Machine-learning estimates for real and hypothetical materials (not calculations):

Calculations on orthorhombic IrTmAs [Pnma] with ML-r²SCAN yield a real part of the dielectric constant at a wavelength of 633 nm of 8.9.
Calculations on Fr2Hg3Ge2S8 [P-1] with ML-r²SCAN+rVV10 yield a net spin moment of 0.000 μB per atom.
With ML-r²SCAN+U+rVV10 shifted to the HSE06 gap, we obtain for rhombohedral chromium trihydride [R-3] a n_⊥c (λ = 589 nm) of 2.45.
Calculations on Zn3BiPdAu8 [F-43m] with ML-r²SCAN yield an imaginary part of the interband dielectric function at 1.25 eV of 37.6.
With ML-HSE06, we obtain for PbSeCl2 [Pna21] a net spin moment of 0.000 μB per atom.
Calculations on tetragonal Ni12FeHf3 [P4/mbm] with ML-r²SCAN yield a root-mean-square Fermi velocity of 3.18 ×10⁵ m/s.
With ML-r²SCAN+rVV10, we obtain for Ag2SnSe2S [C2/m] (at 300 K) a phonon thermal diffusivity of 0.330 mm²/s.
With ML-r²SCAN, we obtain for TiMo3Al4 [Immm] an elastic stiffness constant C12 of 151 GPa.
With ML-r²SCAN, we obtain for orthorhombic AgRhZr4 [Cmmm] an imaginary part of the interband dielectric function at 0.5 eV of 61.
Calculations on monoclinic Au5Pt [C2/m] with ML-r²SCAN yield an imaginary part of the interband dielectric function at 5 eV of 5.17.
With ML-r²SCAN, we obtain for Hf6InSb [Pm-3] a density of 12.7 g/cm³.
With ML-r²SCAN, we obtain for Gd2TaTiSi2 [I4/mmm] an absolute DOS spin polarization at E_F of 25.3 %.
With ML-r²SCAN+rVV10, we obtain for rhombohedral ZrLa3Rb3Se8 [R-3m] a m_e* in the ab plane of 0.65 mₑ.
With ML-r²SCAN, we obtain for BaY3NiSnAu11 [Pmmm] a cohesive energy per atom with spin-orbit coupling (SOC) of 4.21 eV/atom.
With ML-r²SCAN + spin-orbit coupling, we obtain for orthorhombic PbZn6Hf2O12 [Imma] a linear-in-k valence-band spin-splitting parameter of 0.0000 eV Å.
Calculations on tetragonal Pd5CuMn2 [I4/mmm] with ML-r²SCAN yield a ratio of absorption cross-section to particle volume for a small sphere suspended in water at wavelengths of 700 to 1350 nm of 5.81 μm²/μm³.
With ML-HSE06 + spin-orbit coupling, we obtain for the Al0.0625Ga0.9375As/GaAs0.875P0.125 interface, (001) orientation, at the in-plane lattice constant of GaP an estimated energy gap of Al0.0625Ga0.9375As of 1.47 eV.
Calculations on tetragonal TiCu2Li2S4 [I-42m] with ML-r²SCAN yield a m_e* in the ab plane of 1.63 mₑ.
Calculations on monoclinic LiY6Se2S3 [C2/m] with ML-r²SCAN yield a bulk/shear modulus ratio of 1.72.
With ML-r²SCAN+rVV10 shifted to the HSE06 gap, we obtain for triclinic C12H14O16Mn3 [P-1] a birefringence at a wavelength of 589 nm of 0.25.
With ML-r²SCAN, we obtain for Ca5Sc2Au2 [Cmce] an unscreened free-electron (Drude) plasma energy of 1.91 eV.
With ML-r²SCAN, we obtain for tetragonal GaCr3HfTe10S3 [P-42_1m] a largest gap in the vibrational density of states (VDOS) of 27 cm⁻¹.
Calculations on monoclinic C15H14IN3O4 [P2_1] with ML-r²SCAN+rVV10 yield an energy separation ΔE to the next valence band of 0.002 eV.
Calculations on monoclinic HfRb2Ge2O7 [C2/c] with ML-r²SCAN yield an ionic dielectric constant of 7.0.